Crystal	Space group	System	Functional	Remark	Result
Mg2Ru5GaB2	Pmc21	-	ML-r²SCAN	-	modulus of elasticity in shear 98 GPa
LiMgAlSi3As6	Cc	Si on Mg's site	ML-HSE	further charges may be stable	ε(0/−) − E_v 1.82 eV
(110) LuNiAs surface	F-43m	-	ML-r²SCAN	-	surface formation energy 1.49 J/m^2
β-(AlxGa1−x)2O3 (x = 0.75)/β-(AlxGa1−x)2O3 (x = 0.375) interface grown on β-AlGaO3(−201)	-	-	an ML model of a dielectric-dependent hybrid with spin–orbit coupling	this method failed a lab check	barrier height for electrons going from β-Al1.5Ga0.5O3 to β-Al0.75Ga1.25O3 -0.67 eV
ScCu4Cd	R-3m	-	ML-r²SCAN	-	predicted electronic band gap 0.00 eV
Cr2HfS4	C2/m	-	ML-r²SCAN	-	compression modulus 77 GPa
GeSe	Pnma	Li-on-Ge substitution (LiGe)	ML-r²SCAN+rVV10 with HSE06 band edges	further charges may be stable	ε(0/−) − E_v 0.04 eV
(110) In7Au surface	P4/nmm	-	ML-r²SCAN	-	surface formation energy 0.39 J/m^2
Ni3TiO4	Cmmm	-	ML-PBEsol+U	without LO-TO splitting	highest-frequency Γ mode without LO–TO splitting 605 cm^-1
δ-Ni2Si(100)/cubic La2Hf2O7(110) stack	-	-	ML-r²SCAN+rVV10 with HSE06 band edges	this method failed a lab check	n-type SBH 2.23 eV
LiGe2N3	Pbcn	(100) surface	ML-r²SCAN	-	valence band maximum below the vacuum level 5.47 eV
KCu2BiB2S6	P63/m	-	ML-HSE	-	electronic contribution to the dielectric constant 5.38